Compound, Theory, Remark, Electron injection barrier [eV]
PdZn on CdSe(0001), ML-r²SCAN with HSE06 band edges, this method failed a lab check, -0.05
LaGa₂/GaN(0001̄) interface, ML-r²SCAN with HSE06 band edges, this method failed a lab check, 1.02
Ti3Sb on ZnO(000-1), ML-r²SCAN with HSE06 band edges, this method failed a lab check, -0.09
"Ti₃Ga/Si(110) interface, with Li segregation", ML-r²SCAN with HSE06 band edges, this method failed a lab check, 0.26
ScIr/InAs(110) interface, ML-r²SCAN with HSE06 band edges, this method failed a lab check, -0.59
"TiCu/Si(110) interface, with Mg segregation", ML-r²SCAN with HSE06 band edges, this method failed a lab check, 0.32
Hf2Si on AlN(0001), ML-r²SCAN with HSE06 band edges, this method failed a lab check, 2.48
PtTe₂/H-terminated diamond(001) interface, ML-r²SCAN with HSE06 band edges, this method failed a lab check, 4.84